Calculated results with some random noise added

approximate HSE06 predicts that a nearest-neighbor pair of Sn at a Hf site and Mg on the Hf site in monoclinic HfO2 in P21/c (remark: the host may rearrange around Mg_Hf–Sn_Hf(+1); a lower state of Mg_Hf–Sn_Hf(+1) may be missing) has a transition level above valence band (+1/0) of 0.38 eV.
approximate HSE06 gives a complex of Li occupying one Zn site and the Ga monovacancy at nearest-neighbour separation in InGaZnO4 in P2/m (an ordered alloy) (remark: Li_Zn–v_Ga(-3) can rearrange into a lower defect; Li_Zn–v_Ga(-4) can rearrange into a lower defect; Li_Zn–v_Ga(-4) may not be converged; Li_Zn–v_Ga can rearrange into a lower defect) a thermodynamic charge transition level (-3/-4) from the valence band of 2.46 eV.
approximate HSE06 gives the Ca_Al-H_i complex in α-Al2O3 a transition level above valence band (+2/+1) of 0.55 eV.
approximate HSE06 predicts that the nearest-neighbour configuration of the Li-on-Al substitution and Si at a site normally held by Al in wurtzite AlN has a transition level for 0/-1 relative to the VBM of 1.56 eV.
approximate HSE06 predicts that a complex of N substituting for O and the N_O substitutional defect at nearest-neighbour separation in alpha-quartz SiO2 in P3221 has a -1/-2 ionization level above the VBM of 5.25 eV.
approximate HSE06 gives a single Ta atom replacing Hf as a nearest neighbour of a single Zr vacancy in Hf0.5Zr0.5O2 in hafnia's polar orthorhombic form, with Hf and Zr in alternate (001) planes (remark: some electrons of Ta_Hf–v_Zr(-7) may be the host's own; Ta_Hf–v_Zr(-7) may not be converged; Ta_Hf–v_Zr can rearrange into a lower defect) a ε(-4/-7) referenced to the valence band edge of 5.18 eV.
approximate HSE06 gives a nearest-neighbor pair of a vacant boron site and nitrogen substituting for boron in h-BN in P63/mmc a +1/0 level, VBM-referenced of 2.16 eV.